| crystal | space group | functional | remark | highest phonon wavenumber at q = 0 (without LO–TO splitting) [cm⁻¹] |
|---|---|---|---|---|
| Ba<sub>2</sub>AlTaTe<sub>6</sub> | Cc, no. 9 | ML-DFT-r2SCAN | without LO-TO splitting | 340 |
| Ta<sub>2</sub>Ir<sub>2</sub>ZnGe | I-42d, no. 122 | ML-DFT-r2SCAN | without LO-TO splitting | 237 |
| CuZnP<sub>4</sub> | P2<sub>1</sub>2<sub>1</sub>2<sub>1</sub>, no. 19 | ML-r2SCANh | without LO-TO splitting | 501 |
| Ga<sub>2</sub>S<sub>3</sub> | R-3c, no. 167 | ML-DFT-r2SCAN | without LO-TO splitting | 362 |